Surrogate-model predictions

We ran surrogate r²SCAN+rVV10 on orthorhombic Y4C5(010) on tetragonal Nb3Si2(100) and found that its ideal work of separation is 4.81 J m-2.

When tetragonal Zr3Ge(100) on cubic YB12(100) is calculated with surrogate r²SCAN+rVV10, the ideal work of separation is 4.95 J m-2.